Predictions of a model fitted to DFT for real and hypothetical materials:

compound	space group	system	functional	lattice thermal conductivity κ$_{pure}$ of isotopically pure material [W m-1 K-1]
K$_{8}$Np$_{4}$CuAg$_{7}$Te$_{16}$	Pm	300 K	ML-r²SCAN+rVV10	0.55